These calculated values have been blurred a little, so none is exact

ZnSe (zinc selenide), interstitial Ca (Ca_i) diffusion, q=+2 by approximate r2SCAN => three-dimensional migration energy 0.94 eV
ZnTe (zinc telluride), interstitial Ar (Ar_i) diffusion, q=0 by approximate r2SCAN => three-dimensional migration energy 1.19 eV
bixbyite yttrium oxide in Ia-3, diffusion of Y-site Al via Y vacancies, q=-3 by approximate r2SCAN => three-dimensional migration energy 1.98 eV
bulk 2H-tungsten disulfide in P6_3/mmc, interstitial N (N_i) diffusion, q=0, unpaired electrons: 1 by approximate r2SCAN => migration energy in the (0 0 1) plane 2.58 eV
CaF2 in Fm-3m, Al migration by the interstitial mechanism, fluorite-type, charge +1 by approximate r2SCAN => three-dimensional migration energy 1.15 eV
Ge (germanium), interstitial Ta (Ta_i) diffusion, q=+1, unpaired electrons: 2 by approximate r2SCAN => three-dimensional migration energy 0.93 eV
monoclinic hafnium oxide in P2_1/c, interstitial Co (Co_i) diffusion, q=+2, unpaired electrons: 1 by approximate r2SCAN (remark: If the spin changes on the way, to 3 unpaired electrons, the barrier in r2SCAN could be as low as 3.10 eV; If the spin changes on the way, to 3 unpaired electrons, the barrier in HSE06 could be as low as 2.89 eV) => energy barrier for migration along [1 0 1] 3.21 eV
GeO2 in P3121, Ti migration by the interstitial mechanism, α-quartz, charge +2 by approximate r2SCAN (remark: At the highest saddle the closed shell isn't the lowest electronic state) => three-dimensional migration energy 1.99 eV
MgO (magnesium oxide), interstitial Ga (Ga_i) diffusion, q=+3 by approximate r2SCAN => three-dimensional migration energy 0.65 eV
Y3Al5O12 in Ia-3d, Ni migration by the interstitial mechanism, garnet, charge 0 by approximate r2SCAN => three-dimensional migration energy 0.44 eV
ZnO in P63mc, Ca migration by the vacancy mechanism, wurtzite, on Zn's site, paired with a vacancy of Zn, charge -2 by approximate HSE06 => migration energy in the (0 0 1) plane 0.82 eV
hexagonal boron nitride in P6_3/mmc, interstitial P (P_i) diffusion, q=+1, unpaired electrons: 2 by approximate r2SCAN => migration energy in the (0 0 1) plane 0.3 eV